Provenance: each value below was estimated by a machine-learned model emulating the named method, and none was calculated or measured. Some random noise has been added.

With surrogate r²SCAN+rVV10, the separation energy per unit area (after relaxation, impurity kept on the side that minimizes the energy) for zinc(0001)/tantalum hemicarbide (01-12) (anti-CdI2 structure) with 1.2e15 fluorine atoms per square centimetre between film and substrate (remark: this method has passed no lab check, and failed one on pairs that react) is 0.4 J/m^2.
Turning to a film of gold(111) on ruthenium dioxide (100) (rutile structure) with 0.15 ML of chromium at the interface (remark: this method has passed no lab check, and failed one on pairs that react), the surrogate r²SCAN+rVV10 film-substrate work of separation (including relaxation, with the impurity remaining on the surface where it is more stable) amounts to 0.8 J/m^2.
Within surrogate HSE06, the binding energy (positive if they attract) (between neutral defects) for a vacancy of Si next to Co on Si's site in 3C-SiC (F-43m) comes to 1.6 eV.
For a system consisting of Co on Al's site next to interstitial Pd in zinc-blende AlAs (F-43m), the surrogate HSE06 binding energy (positive if they attract) (between neutral defects) is about 0.90 eV.
What does surrogate HSE06 give for the binding energy (positive if they attract) (between neutral defects) of Se on Sb's site next to Zn on Ga's site in zinc-blende GaSb (F-43m)? about 1.32 eV.
For the S–As complex (S$_\text{Ge}$–As$_\text{Ge}$) in diamond-cubic germanium, we find the surrogate HSE06 binding energy E$_b$ for neutral pair from neutral constituents (energy cost of separating the pair) to be about 1.1 eV.
Evaluating the pair stabilization energy (energy saved by combining two neutral defects into a neutral complex) for an added platinum atom on top of the layer immediately neighbouring an adsorbed sulfur atom in 1L-WSe2 with surrogate HSE06 gives about 1.96 eV.
In surrogate r²SCAN, the relaxed work of adhesion associated with the silver(111)/hafnium oxide (101) (tetragonal zirconia structure) junction incorporating zirconium impurities at 8.9e14 cm⁻² (remark: not checked against measurements) is 2.3 J/m^2.
The surrogate r²SCAN+rVV10 result for the work of separation (relaxed separated slabs minus the joined interface, per unit area, with the impurity on its preferred side) of nickel monoaluminide (110) deposited over 3.4e14 atoms/cm² of magnesium on Ti-terminated titanium diboride (0001) (aluminium diboride structure) (remark: this method has passed no lab check, and failed one on pairs that react) is about 2.1 J/m^2.
Turning to the complex formed by hydrogen at an interstitial site and titanium at an interstitial site (Hᵢ–Tiᵢ) in Si-I, the surrogate HSE06 binding energy (positive if they attract) (between neutral defects) amounts to 1.7 eV.
